| formula | space group | system | theory | remark | result |
|---|---|---|---|---|---|
| monoclinic CaZn3S4 | C2/c | - | ML-rev-vdW-DF2 | - | E_f -1.10 eV/atom |
| monoclinic As2O5 | P21/m | vacant arsenic site (VAs) | ML-HSE06 | further charges may be stable | (+/0) donor level above the valence band 1.69 eV |
| hexagonal Ho8AsPdS6 | P-6 | - | ML-r2SCAN | - | incompressibility 93 GPa |
| SrN2O6(100)/tetragonal YSi2(103) stack | - | - | ML-r2SCAN+rVV10 | this method failed a lab check | separation work 0.82 J/m^2 |
| LaOBr(001) covered by CuZn(110) | - | - | ML-r2SCAN+rVV10 with HSE06 band edges | - | n-type Schottky barrier height 1.93 eV |
| Pm-3m NdCd(110) on P42/mnm MgTa2O6(100) | - | - | ML-r2SCAN+rVV10 with HSE06 band edges | this method failed a lab check; 4f levels left out | n-type Schottky barrier height 0.34 eV |
| NaMo3S3 | P63/mmc | - | ML-r2SCAN+rVV10 | - | estimated bandgap 0.00 eV |
| antimonene monolayer/IrO2(110) interface | - | - | ML-r2SCAN+rVV10 with HSE06 band edges | this method failed a lab check | n-type Schottky barrier height 0.81 eV |
| La-terminated La2SiO5(010) covered by Mo(110) | - | - | ML-r2SCAN+rVV10 with HSE06 band edges | - | n-type Schottky barrier height 1.98 eV |
| melt-quenched amorphous 71HfO2·29WO3 | - | - | ML-r2SCAN with HSE06's shift | a learned potential made the glass; this method failed a lab check | estimated Tauc gap energy ET 4.15 eV |
| melt-quenched amorphous 63.9La2O3·36.1SrO | - | - | ML-r2SCAN+rVV10 | a learned potential made the glass | dens. 5.77 g/cm^3 |
| tetragonal YTi2Sn2Ge3 | I4/mmm | (112) surface plane | ML-r2SCAN | - | workfunction 4.13 eV |
| triclinic Co5Sn5Ge2Pt6 | P-1 | - | ML-r2SCAN | - | plasma frequency ωp 2.87 eV |
| melt-quenched amorphous Si0.72Y0.28O0.835N0.683 | - | - | ML-r2SCAN+rVV10 | a learned potential made the glass | dens. 3.56 g/cm^3 |
| hexagonal Ga2S3 | P61 | gallium interstitial (Ga_i) | ML-r2SCAN with HSE06 band edges | further charges may be stable | (0/-) acceptor level above the valence band 2.30 eV |
| Ni2CdSnO2S2 | P21/c | - | ML-r2SCAN | without LO-TO splitting | ω_max(Γ) 599 cm-1 |
| Ca7MgNb16O32 | Cm | - | ML-r2SCAN | - | average LTC at 300 K excluding isotope scattering, from r2SCAN Boltzmann transport calculations 11.2 W/mK |
| tetragonal Ca4Bi2Te | I-42d | vacant calcium site (VCa), in the growth that favours it most | ML-r2SCAN+rVV10 with HSE06 band edges | further charges may be stable | defect formation energy E^f for a mid-gap Fermi level 0.33 eV |
| amorphous Hf42Al42Zr16 oxide | - | - | ML-r2SCAN+rVV10 | a learned potential made the glass | dens. 6.62 g/cm^3 |
| tetragonal Zn2SeS | P-4m2 | gold atom occupying a sulfur lattice site (AuS) | an ML model of the study of a defect (r2SCAN, against HSE06's band edges, with one trapped carrier's self-interaction removed) | further charges may be stable | mid-gap defect formation energy in the most favourable chemical-potential limit 1.76 eV |
| Ba7CaSn12O32 | Cm | (021) surface | ML-r2SCAN | - | VBM depth below vacuum 5.33 eV |
| TiNiGe | P1 | (01-1) surface | ML-r2SCAN | - | workfunction 4.34 eV |
| melt-quenched amorphous 49.6SnO2·21.1In2O3·15.8Ga2O3·13.5Al2O3 | - | - | ML-r2SCAN | a learned potential made the glass | εs 13.5 |
| PdCoO2(01−12) covered by W(110) | - | - | ML-r2SCAN+rVV10 | this method failed a lab check | ideal work of separation (W_sep) 3.54 J/m^2 |